Neural-network predictions (not calculations)

ML-DFT-r2SCAN run on K2Cr2SnS6 (#12) finished: hole mass = 2.64 m_e
ML-DFT-r2SCAN run on K2Zn3H8 (#7) finished: hole mass = 1.57 m_e
ML-DFT-r2SCAN run on RbK2LiH4 (#63) finished: hole mass = 3.5 m_e
ML-r2SCAN+rVV10 run on FrLi2Mg4BiTe4 (#161) finished: hole mass = 0.83 m_e
ML-r2SCAN+rVV10 run on NaBi (#14) finished: hole mass = 0.57 m_e
ML-r2SCAN+rVV10 run on Ca16LuBi31O64 (#8) finished: hole mass = 2.86 m_e
ML-r2SCAN+rVV10 run on Na2Hg3S4 (#15) finished: hole mass = 1.41 m_e
ML-DFT-r2SCAN run on Sr6ScInRh4O15 (#100) finished: hole mass = 2.69 m_e